Surrogate-model predictions

| Compound | Symmetry | System | Functional | Remark | Result |
|---|---|---|---|---|---|
| monoclinic ZrO2 | - | Hf on Zr's site next to Se on O's site | ML-predicted HSE06 | shallow levels aren't counted | +2/0 level relative to the VBM 1.7 eV |
| bixbyite In2O3 | - | Ti_In-Ni_i complex | surrogate HSE06 | shallow levels aren't counted | energy of the +3/+2 transition above the valence band top 1.77 eV |
| monoclinic HfO2 | P21/c | single In atom replacing Hf immediately neighbouring an empty Hf lattice site | surrogate HSE06 | shallow levels aren't counted | transition level above valence band (-1/-3) 2.12 eV |
| diamond cubic Si | Fd-3m | Pd on Si's site next to interstitial Cu | ML-HSE06 | shallow levels aren't counted | transition level above valence band (+1/0) 0.48 eV |
| 2H-WSe2 | P63/mmc | Ag occupying one W site and the Li_W substitutional defect side by side | ML-estimated HSE06 | shallow levels aren't counted | location of ε(-2/-3) above the valence band edge 1.23 eV |
| beta-Si3N4 | - | complex of Zn at a Si site and the N vacancy | ML-estimated HSE06 | shallow levels aren't counted | location of ε(+2/+1) above the valence band edge 0.05 eV |
| alpha-Al2O3 | R-3c | Si_Al substitution paired with a Cl_i interstitial | ML-predicted HSE06 | shallow levels aren't counted | ε(0/-2) − E_V 6.95 eV |
| fluorite CeO2 | - | Zn on Ce's site next to interstitial F | estimated HSE06 | shallow levels aren't counted | +1/0 ionization level above the VBM 0.53 eV |
| cubic diamond (C) | - | complex of an I_C substitution and an extra, interstitial Cl atom | ML-HSE06 | shallow levels aren't counted | transition level for +3/+2 relative to the VBM 0.31 eV |
| IGZO (InGaZnO₄) | #10 | As replacing O next to a vanadium interstitial defect, an ordered alloy | surrogate HSE06 hybrid DFT | shallow levels aren't counted | ε(1+/0) − E_v 2.81 eV |
| zinc-blende GaAs | - | B on Ga's site next to interstitial C | ML-estimated HSE06 | shallow levels aren't counted | E(+1/0) − E_VBM 0.28 eV |
| zinc-blende InP | - | complex of Nb at an In site and an extra, interstitial C atom | estimated HSE06 | shallow levels aren't counted | ε(+1/0) − E_V 0.87 eV |
| germanium | - | K interstitial directly beside substitutional Te on the Ge site | ML-predicted HSE06 | shallow levels aren't counted | +3/+1 charge-state transition energy above the VBM 0.47 eV |
| wurtzite GaN | - | As on the N sublattice in the first coordination shell of Cl substituting for N | ML-predicted HSE06 | shallow levels aren't counted | ε(+2/0) above the valence band maximum 2.99 eV |
| anatase (TiO2) | - | C on O's site next to interstitial Cu | surrogate HSE06 | shallow levels aren't counted | transition level above valence band (+5/+3) 2.96 eV |
| α-quartz SiO2 | - | fluorine in place of one oxygen atom paired with tellurium at an oxygen site | estimated HSE06 | shallow levels aren't counted | ε(+1/-1) above the valence band maximum 4.98 eV |
| rutile SnO2 | - | Hf_Sn-Si_O complex | surrogate HSE06 | shallow levels aren't counted | thermodynamic +6/+4 level above the valence band 1.21 eV |
| wurtzite AlN | - | La at an Al site beside Hf at an Al site | estimated HSE06 | shallow levels aren't counted | ε(0/-1) referenced to the valence band edge 5.22 eV |
| Hf0.5Zr0.5O2 in hafnia's polar orthorhombic form, with Hf and Zr in alternate (001) planes | - | Y at a Zr site paired with a missing Zr atom | surrogate HSE06 | shallow levels aren't counted | transition level above valence band (-1/-2) 1.81 eV |
| β-Ga2O3 | - | Mo on Ga's site next to S on O's site | ML-predicted HSE06 | shallow levels aren't counted | energy of the +3/+2 transition above the valence band top 1.38 eV |
| 4H-SiC | - | Si on C's site next to a vacancy of Si | surrogate HSE06 | shallow levels aren't counted | +3/+2 charge-state transition energy above the VBM 0.02 eV |
| HfSiO4 | I41/amd | nearest-neighbour pair of an extra O atom between lattice sites and As on the Hf sublattice | estimated HSE06 | shallow levels aren't counted | position of the -3/-5 level above the VBM 6.55 eV |
| hexagonal BN | - | As atom occupying a N site next to F at a N site | ML-predicted HSE06 | shallow levels aren't counted | E(-1/-2) − E_VBM 5.18 eV |
| zinc-blende AlAs | F-43m | nearest-neighbor pair of a chlorine interstitial and the aluminum vacancy | ML-estimated HSE06 | shallow levels aren't counted | +1/0 ionization level above the VBM 0.24 eV |
| fluorite CaF2 | - | one O atom in place of a host F atom as a nearest neighbour of Ta at a site normally held by Ca | ML-HSE06 | shallow levels aren't counted | transition level above valence band (+1/0) 5.86 eV |
| Si2N2O | Cmc21 | O on the Si site next to a V_N vacancy | ML-predicted HSE06 | shallow levels aren't counted | ε(-2/-3) referenced to the valence band edge 5.15 eV |
| MgO | Fm-3m | nearest-neighbour configuration of Sc on the Mg sublattice and one C atom in place of a host O atom | ML-predicted HSE06 | shallow levels aren't counted | +3/+2 charge-state transition energy above the VBM 1.72 eV |
| bixbyite Y2O3 | - | As_Y-Te_O complex | ML-predicted HSE06 | shallow levels aren't counted | (+4/+2) level measured from the valence band maximum 1.09 eV |